Machine-learning estimates, not calculations

HfZrO4 (Pc), Sr on the Zr sublattice as a nearest neighbour of the Al_Zr substitutional defect, an ordered alloy by estimated HSE06 → binding energy (positive if they attract) (Al_Zr(-1) + Sr_Zr(-2) → Al_Zr–Sr_Zr(-3)) 0.09 eV